Machine-learning estimates, not calculations

Crystal, Method, Remark, Result
cubic Co(100) on monoclinic ScNbO4(110), ML-r²SCAN+rVV10, this method failed a lab check: work of separation, work of separation per unit area 1.3 J m-2
cubic YP(100) on cubic HoMg(100), ML-r²SCAN+rVV10, -, work of separation per unit area 1.6 J m-2
Os(0001)/SrF2(110) (fluorite structure) interface, ML-r²SCAN+rVV10, this method failed a lab check: a work of adhesion's change between two substrates, interface separation energy 0.5 J m-2
P4/mbm Mo3B2(201) on P6/mmm AlB2(10-11), ML-r²SCAN+rVV10, -, work of separation per unit area 4.1 J m-2
rhombohedral ScBO3(10-11) on orthorhombic Ca2Sn(100), ML-r²SCAN+rVV10, -, work of separation per unit area 1.2 J m-2
hexagonal AuSn(10-10) on tetragonal Pd4S(110), ML-r²SCAN+rVV10, -, work of separation per unit area 2.6 J m-2
trigonal Ti6O(0001) on monoclinic Y2Si2O7(010), ML-r²SCAN+rVV10, this method failed a lab check: work of separation, work of separation per unit area 1.8 J m-2
Zn(0001)/LaGaO3(010) (orthorhombic perovskite structure) interface, ML-r²SCAN+rVV10, this method failed a lab check: a work of adhesion's change between two substrates, interface separation energy 1.5 J m-2
P63/mmc NiSb(0001) on Im-3m Nb(100), ML-r²SCAN+rVV10, -, work of separation per unit area 4.6 J m-2
P4/mmm SrNb4O6(001) on Fm-3m KH(100), ML-r²SCAN+rVV10, this method failed a lab check: work of separation, work of separation per unit area 1.6 J m-2
trigonal Ba5Nb4O15(0001) on rhombohedral CaPtF6(01-12), ML-r²SCAN+rVV10, -, work of separation per unit area 0.6 J m-2
P21/m ZrS3(001) on R-3m Sb2Te2Se(0001), ML-r²SCAN+rVV10, -, work of separation per unit area 0.3 J m-2
hexagonal Tb(10-10) on cubic SrTiO3(110), ML-r²SCAN+rVV10, this method failed a lab check: work of separation, work of separation per unit area 2.2 J m-2
R-3c LaAlO3(10-14) on R-3m KErTe2(10-14), ML-r²SCAN+rVV10, -, work of separation per unit area 1 J m-2
hexagonal WC(10-10) on cubic Rb2S(111), ML-r²SCAN+rVV10, this method failed a lab check: work of separation, work of separation per unit area 0.7 J m-2
orthorhombic TiB(101) on tetragonal Ta2Si(101), ML-r²SCAN+rVV10, -, work of separation per unit area 4.8 J m-2